Estimates for ideal, clean interfaces

tetragonal Y2BiO2(103) grown on tetragonal SrS2(112)
functional: surrogate r2SCAN+rVV10
remark: this method failed a lab check: work of separation
work of separation: 1 J/m2

tetragonal WSi2(110) grown on cubic AlP(111)A
functional: surrogate r2SCAN+rVV10
remark: this method failed a lab check: work of separation
work of separation: 1.8 J/m2

Cd(0001) on Y-ended YB2(11−21) (aluminium diboride structure)
functional: surrogate r2SCAN+rVV10
remark: this method has passed no lab check, and failed one on pairs that react
work of separation: 1.6 J/m2

D019 Ti3Al(20-21) grown on defect chalcopyrite ZnAl2Se4(100)
functional: surrogate r2SCAN+rVV10
remark: this method failed a lab check: work of separation
work of separation: 1.8 J/m2

Pt(111) on Mo2C(110) (ζ-Fe2N structure)
functional: surrogate r2SCAN+rVV10
remark: this method has passed no lab check, and failed one on pairs that react
work of separation: 4.5 J/m2

Pnma Fe3C(110) on Fm-3m PaN(111)
functional: surrogate r2SCAN+rVV10
work of separation: 4 J/m2

Pbcn W2C(010) on Pnnm RuAs2(001)
functional: surrogate r2SCAN+rVV10
remark: this method failed a lab check: work of separation
work of separation: 3.5 J/m2

hexagonal NbSe2(0001) grown on cubic TaIr3(111)
functional: surrogate r2SCAN+rVV10
work of separation: 1.9 J/m2

chalcopyrite MgGeP2(100) grown on cubic SrF2(110)
functional: surrogate r2SCAN+rVV10
work of separation: 0.2 J/m2

hexagonal Ru2B3(10-12) grown on cubic RbF(100)
functional: surrogate r2SCAN+rVV10
remark: this method failed a lab check: work of separation
work of separation: 0.5 J/m2

monoclinic Co2Al9(101) grown on hexagonal Hf(10-11)
functional: surrogate r2SCAN+rVV10
work of separation: 3.8 J/m2

orthorhombic ZrPtGe(001) grown on orthorhombic AgCuS(001)
functional: surrogate r2SCAN+rVV10
remark: this method failed a lab check: work of separation
work of separation: 2.6 J/m2